Estimates for ideal, clean interfaces

We ran surrogate r2SCAN+rVV10 on MnPt(101) grown on TaO₂(110) and found that its W_sep is 1.64 J m-2.
We ran surrogate r2SCAN+rVV10 on TeO₂(100) grown on LaCuO₂(011̄2) and found that its W_sep is 0.64 J m-2.
When TaAs(103) grown on InTaO₄(110) is calculated with surrogate r2SCAN+rVV10 (remark: this method failed a lab check: work of separation), the W_sep is 1.24 J m-2.
When SrN₆(001) grown on CeO₂(111) is calculated with surrogate r2SCAN+rVV10, the W_sep is 0.59 J m-2.
When Li(110) on MoSi2(110) (molybdenum disilicide structure) is calculated with surrogate r2SCAN+rVV10 (remark: this method has passed no lab check, and failed one on pairs that react), the W_sep is 1.85 J m-2.
When CoB(210) grown on LaPb₃(100) is calculated with surrogate r2SCAN+rVV10, the W_sep is 2.32 J m-2.
When Fd-3m MgAl2O4(110) on Pm-3m CsPbBr3(110) is calculated with surrogate r2SCAN+rVV10, the W_sep is 0.66 J m-2.
We ran surrogate r2SCAN+rVV10 on Fm-3m LiBr(110) on F-43m ZnSe(110) and found that its W_sep is 0.66 J m-2.
We ran surrogate r2SCAN+rVV10 on Sc₂C(101̄0) grown on Cr₃C₂(001) and found that its W_sep is 3.1 J m-2.
We ran surrogate r2SCAN+rVV10 on HfH₂(112) grown on Zr₂InN(101̄0) and found that its W_sep is 1.37 J m-2.
When NiMnSb(100) grown on InGaO₃(112̄0) is calculated with surrogate r2SCAN+rVV10 (remark: this method failed a lab check: work of separation), the W_sep is 2.29 J m-2.
We ran surrogate r2SCAN+rVV10 on GaAs(100) grown on Si₃Ge(110) [diamond structure (100)] and found that its W_sep is 3.2 J m-2.